ML-r²SCAN predicts that Y2ZrSi2 [P4/mbm] has a plasma frequency of 2.33 eV.

ML-r²SCAN gives Y6NiSi2S14 [P3, no. 143] a static dielectric constant of 16.5.

ML-r²SCAN gives the (10-11) surface of NbMoGeGa3 [R-3m] a surface energy of 1.37 J/m2.

ML-HSE06 gives N on Se's site in RuMo2Se4 [P-1] (remark: further charges may be stable) a transition level above valence band (+1/0) of 0.10 eV.

ML-r²SCAN+rVV10 predicts that amorphous Hf49La33Nb9Al9 oxide (remark: a learned potential made the glass) has a density of 7.39 g/cm³.

ML-r²SCAN predicts that La5Ir2Sn [I4/mcm, no. 140] has a plasma frequency of 2.21 eV.

ML-r²SCAN+rVV10 gives MgZn2Te2Se [Cmc21, no. 36] (remark: without LO-TO splitting) a highest zone-center phonon frequency of 278 cm-1.

ML-r²SCAN+rVV10 with HSE06 band edges predicts that cubic ZnS(110) covered by TiW(110) [bcc (110)] (remark: this method failed a lab check) has an electron barrier of 0.73 eV.

ML-r²SCAN predicts that Eu and Li on each other's sites in LiEu4Ga3N6 [Im-3m] (charge: 0) has an energy to exchange two nearby atoms of 1.25 eV.

ML-r²SCAN with HSE06 band edges predicts that N replacing O (N_O) in BaZn2Si2O7 [Cmcm, no. 63] (remark: further charges may be stable) has a transition level above valence band (+1/0) of 0.63 eV.

ML-r²SCAN with HSE06 band edges gives Ta2B on 3C-SiC(001) (remark: this method failed a lab check) an electron barrier of 0.41 eV.

ML-r²SCAN gives Ti3Zn2Sn [Cmmm, no. 65] a plasma frequency of 3.43 eV.

ML-HSE06 with spin–orbit coupling gives Al0.8125Ga0.1875N/In0.125Al0.375Ga0.5N on GaN(10−10) (remark: this method failed a lab check) a hole barrier from the first layer into the second of -0.34 eV.

ML-HSE06+D3 gives InNHBr [P-3m1, no. 164] a predicted band gap of 2.31 eV.

ML-r²SCAN gives Mg2Cu2PdF12 [Pcca, no. 54] a shear modulus of 33.1 GPa.

ML-r²SCAN gives Mg3V2Cu6Au21 [P4/mmm] a bulk modulus of 139 GPa.